Compound, Theory, Remark, Formation energy E_f [eV atom⁻¹]
amorphous In49Mg36Al15 oxide, ML-r2SCAN+rVV10, a learned potential made the glass, -2.34
B₈₇H₁₃ glass (2.165 g/cm3), ML-r2SCAN+rVV10, a learned potential made the glass, 0.19
(SrO)₀.₈₂(In₂O₃)₀.₀₉₃(SnO₂)₀.₀₈₇ glass, ML-r2SCAN+rVV10, a learned potential made the glass, -2.65
"Si₆₅C₃₅ glass (at.%, 2.558 g/cm3)", ML-r2SCAN+rVV10, a learned potential made the glass, 0.24
(ZnO)₀.₆₈(CaO)₀.₂₃(SnO₂)₀.₀₉ glass, ML-r2SCAN+rVV10, a learned potential made the glass, -1.92
amorphous Hf88Au12 oxynitride with 33% N, ML-r2SCAN+rVV10, a learned potential made the glass, -2.86
amorphous Hf48Si35B17 oxide, ML-r2SCAN+rVV10, a learned potential made the glass, -3.23
amorphous As69Si12Ni10W9 oxide, ML-r2SCAN+rVV10, a learned potential made the glass, -1.78
(SiO₂)₀.₆(BaO)₀.₂₈₉(La₂O₃)₀.₁₁₁ glass, ML-r2SCAN+rVV10, a learned potential made the glass, -3.28
Mg₁₄Se₇₉S₇ glass, ML-r2SCAN+rVV10, a learned potential made the glass, -0.20
(ZrO₂)₀.₆₆(SiO₂)₀.₃₄ glass, ML-r2SCAN+rVV10, a learned potential made the glass, -3.40
(ZrO₂)₀.₆₈₄(Ga₂O₃)₀.₃₁₆ glass, ML-r2SCAN+rVV10, a learned potential made the glass, -2.93
W₄₅In₁₈As₃₇ glass, ML-r2SCAN+rVV10, a learned potential made the glass, 0.19
Ga₃₅As₁₁Se₅₄ glass, ML-r2SCAN+rVV10, a learned potential made the glass, -0.48
(ZrO₂)₀.₇₂₆(Al₂O₃)₀.₂₇₄ glass, ML-r2SCAN+rVV10, a learned potential made the glass, -3.49
(HfO₂)₀.₅₈(SiO₂)₀.₃₈₃(Lu₂O₃)₀.₀₃₆ glass, ML-r2SCAN+rVV10, a learned potential made the glass, -3.42
(Al₂O₃)₀.₄₈₁(ZnO)₀.₅₁₉ glass, ML-r2SCAN+rVV10, a learned potential made the glass, -2.72
H₅₄C₃₁B₁₅ glass (2.288 g/cm3), ML-r2SCAN+rVV10, a learned potential made the glass, 0.16
amorphous Hf83Te17 oxide, ML-r2SCAN+rVV10, a learned potential made the glass, -3.27
(Al₂O₃)₀.₇₃(Na₂O)₀.₂₇ glass, ML-r2SCAN+rVV10, a learned potential made the glass, -3.02
(Al₂O₃)₀.₃₇₉(HfO₂)₀.₃₅₇(TeO₂)₀.₂₁₄(Sc₂O₃)₀.₀₅ glass, ML-r2SCAN+rVV10, a learned potential made the glass, -3.06
amorphous Nb71As29 oxide, ML-r2SCAN+rVV10, a learned potential made the glass, -2.48
Si₀.₉₆Zr₀.₀₄O₁.₅₀₅N₀.₃₃ glass, ML-r2SCAN+rVV10, a learned potential made the glass, -2.57
(Ta₂O₅)₀.₃₄₂(PbO)₀.₅₃₇(TiO₂)₀.₁₂₁ glass, ML-r2SCAN+rVV10, a learned potential made the glass, -2.60